# Approximate values from a learned model

Within ML-DFT-r2SCAN, Ge₂HgNa₂S₆ in Cc, monoclinic is found to have a hole polaron mass of 2.6 m_e. Within ML-DFT-PBEsol, gadolinium indate (GdInO₃) in I4/mcm, tetragonal is found to have a highest polar longitudinal frequency of 646 cm-1. Within ML-r2SCAN+rVV10 with HSE06 band edges, Li_Hg in ordered Hg₀.₂₅Cd₀.₇₅Te in P-43m, cubic (optimal growth conditions for forming the defect) (remark: further charges may be stable) is found to have a formation energy with Fermi level at valence band top (charge 0) of 0.8 eV. Within ML-DFT-r2SCAN, C₂FN₃Nd₄O₄ in P-3, trigonal is found to have a vibrational free energy (200 K) of 64 meV/atom. O₉Si₂Sr₃W in P-3m1, trigonal (temperature: 300 K) was studied in ML-r2SCAN+U, where its median free path (heat carriers) equals 26 nm. Al₄InIr₂MgZn₂Zr₄ in P4/mmm, tetragonal was studied in ML-DFT-r2SCAN, where its lowest plasma frequency equals 2.5 eV. Within ML-r2SCAN+rVV10 and r2SCAN, GeMg₂S₄ in P2₁2₁2, orthorhombic is found to have an electron polaron binding of 63 meV. Within ML-DFT-HSE06, Fr₂LiO₄P in Cmc2₁, orthorhombic is found to have a refractive index of 1.65. Ca₃Hf₂P₆Zr in C2/m, monoclinic was studied in ML-DFT-r2SCAN, where its interband ε2 (1.25 eV) equals 14. Within ML-r2SCAN+rVV10 shifted to the HSE06 gap, FrAgO in I4/mmm is found to have a refractive index at 589 nm (along c) of 2.0. Within ML-DFT-r2SCAN, Ga₁₃Sc₅ in Cmmm, orthorhombic is found to have an interband ε2 (1.5 eV) of 39. Within ML-DFT-r2SCAN, IrV₆Zn in P2₁/c, monoclinic is found to have a reflectance (650 nm) of 65 %. Within ML-r2SCAN+U, Hf₃O₁₀Sr₄ in I4/mmm, tetragonal is found to have a Debye temperature of the mean phonon frequency of 543 K. Within ML-DFT-r2SCAN, PuNpTa4Si4 in I212121 is found to have a predicted band gap with spin-orbit coupling of 0.0 eV. Within ML-DFT-r2SCAN, Rb₄S₇Sc₁₄Se₁₄ in R3, rhombohedral is found to have a permittivity at 633 nm (ε2) of 0. Within ML-DFT-r2SCAN, Y4Ir2Cu in Immm is found to have a density of 8.4 g/cm³. Within ML-DFT-r2SCAN, Ag₂CoInO₄ in R-3m, rhombohedral (temperature: 300 K) is found to have a four phonon percent of heat carrying phonons scattering of 15. Within ML-r2SCAN+rVV10, Al₂Cl₅Sn in C2/c, monoclinic is found to have a Young's modulus of 14 GPa. B₂Cu₆Hf₂NbRu₅Si in P4/mbm, tetragonal was studied in ML-DFT-r2SCAN, where its absorption of a small sphere in water (700 to 1350 nm) equals 3.9 μm²/μm³. CaBi2TeSr8 in Cmmm was studied in ML-DFT-r2SCAN, where its interband ε2 (3 eV) equals 6.7. Within ML-r2SCAN+rVV10, C₁₄H₂₀CoN₁₈Se₂ in P-1, triclinic is found to have a gap slope with pressure of -18 meV/GPa. LaSn₃ (111)/Sc₂O₃ (100) was studied in ML-r2SCAN+rVV10, where its interface dipole equals 1.1 eV. AlPtY₂ in P2₁/m, monoclinic was studied in ML-DFT-r2SCAN, where its plasmonic quality −ε1/ε2 at 633 nm equals 0.5. Within ML-DFT-r2SCAN, As₂O₄Sn in P2₁/c, monoclinic is found to have an electron polaron binding of 138 meV. V_Os× in Al₂Nb₂Os₄ScSiZr₂ in P6₃/mmc, hexagonal was studied in ML-DFT-r2SCAN, where its change of the net moment by a vacancy equals 0.00 μB. Within ML-DFT-r2SCAN, Ca₃Ce₂N₆Zr in C2/m, monoclinic (temperature: 300 K) is found to have an isochoric heat capacity of 2.3 MJ/(m³ K). Within ML-DFT-r2SCAN, As₄Hf₃Mo in Pm, monoclinic is found to have a daylight through a 10 nm film of 27 %. Within ML-r2SCAN and HSE06, Bi₂EuO₂₂V₄Y₅ in P1, triclinic is found to have an ionic permittivity of 14. Within ML-DFT-r2SCAN, Dy₄Mg₂S₁₆SnV₄ in P6₃mc, hexagonal is found to have a volume of 21 Å³/atom. ordered KMg₀.₅Zn₀.₅F₃ in P4/mmm, tetragonal was studied in ML-r2SCAN shifted to the HSE06 gap with spin–orbit coupling, where its refractive index at 589 nm (across c) equals 1.4. Ag₂CuY₃ in R3m, rhombohedral was studied in ML-DFT-r2SCAN, where its formation energy with spin-orbit coupling equals -0.3 eV/atom. Within ML-DFT-r2SCAN, FePt₂Y₃ in P4/mmm, tetragonal is found to have an interband ε2 (1 eV) of 22.